Estimated by a model fitted to DFT

formula, symmetry, case, theory, remark, result
4H-SiC, -, zinc-for-silicon substitution paired with an interstitial beryllium atom, estimated HSE06 hybrid DFT, -, association energy for Fermi energy at the valence band edge (> 0 is attractive) 1.65 eV
zinc-blende ZnTe, -, "vacancy-assisted diffusion of substitutional germanium on zinc sites, -2 charge state", ML-predicted HSE06 hybrid DFT, -, migration barrier 1.61 eV
baddeleyite-type HfO₂, -, interstitial carbon atom paired with an interstitial hydrogen atom, estimated HSE06 hybrid DFT, -, association energy for (Cᵢ–Hᵢ)[−1] from Cᵢ[−2] + Hᵢ[+1] (> 0 is attractive) 1.85 eV
wurtzite GaN, P6₃mc, tin-for-gallium substitution paired with a tungsten-for-gallium substitution, ML-predicted HSE06 hybrid DFT, shallow levels aren't counted, (+1/0) defect level above the top of the valence band 3.13 eV
2H-MoS₂, -, calcium-for-molybdenum substitution paired with a molybdenum monovacancy, ML-estimated HSE06 hybrid DFT, -, association energy for Fermi energy at the conduction band edge (> 0 is attractive) 0.14 eV
fluorite-type CaF₂, -, "migration of the nitrogen interstitial, neutral", estimated r2SCAN meta-GGA, -, migration barrier 0.89 eV
ordered Hf₀.₅Zr₀.₅O₂, Pc, "potassium-for-hafnium substitution paired with a phosphorus-for-zirconium substitution, alloy in an ordered configuration", surrogate HSE06 hybrid DFT, -, association energy for (K_Hf–P_Zr)[+1] from K_Hf[0] + P_Zr[+1] (> 0 is attractive) 1.5 eV
orthorhombic Si₂N₂O, -, "migration of the arsenic interstitial, +3 charge state", surrogate r2SCAN meta-GGA, -, migration barrier 1 eV
wurtzite AlN, P63mc, As on N's site next to Ge on Al's site, estimated HSE06 hybrid DFT, -, association energy for (As_N–Ge_Al)[+3] from As_N[+2] + Ge_Al[+1] (> 0 is attractive) -0.84 eV
bixbyite In₂O₃, Ia3̄, sodium-for-indium substitution paired with a silicon-for-indium substitution, ML-predicted HSE06 hybrid DFT, shallow levels aren't counted, (+2/+1) defect level above the top of the valence band 0.17 eV
zinc-blende GaAs, -, manganese-for-gallium substitution paired with a gallium monovacancy, ML-HSE06 hybrid DFT, -, association energy for (Mn_Ga–V_Ga)[−1] from Mn_Ga[0] + V_Ga[−1] (> 0 is attractive) 0.37 eV
diamond cubic Si, Fd-3m, interstitial Cu next to interstitial Cu, estimated HSE06 hybrid DFT, shallow levels aren't counted, (+1/0) defect level above the top of the valence band 0.67 eV